Estimated by a model fitted to DFT

When tetragonal Ba4As2O (101) with a tetragonal Hf2Ge (112) overlayer is calculated with ML-estimated r2SCAN+rVV10 (remark: this method failed a lab check: work of separation), the work of separation is 1.37 J/m².
We ran ML-estimated r2SCAN+rVV10 on orthorhombic YAlO3 (100) with a cubic InP (110) overlayer and found that its work of separation is 0.68 J/m².
We ran ML-estimated r2SCAN+rVV10 on hexagonal BN (0001) with a cubic LuRh2 (100) overlayer (remark: this method failed a lab check: work of separation) and found that its work of separation is 0.77 J/m².
We ran ML-estimated r2SCAN+rVV10 on Al(001) on VC(110) (rock salt structure) (remark: this method has passed no lab check, and failed one on pairs that react) and found that its work of separation is 3.65 J/m².
When cubic LaN (100) with a monoclinic BiO2 (100) overlayer is calculated with ML-estimated r2SCAN+rVV10, the work of separation is 1.32 J/m².
We ran ML-estimated r2SCAN+rVV10 on rhombohedral CuAlO2 (01-12) with a cubic CdTe (100) overlayer and found that its work of separation is 0.41 J/m².
When BaF2 (110) (fluorite type) with a Hf (0001) overlayer is calculated with ML-estimated r2SCAN+rVV10 (remark: this method failed a lab check: a work of adhesion's change between two substrates), the work of separation is 0.82 J/m².
When cubic Na2Se (111) with a tetragonal SnO2 (100) overlayer is calculated with ML-estimated r2SCAN+rVV10, the work of separation is 0.62 J/m².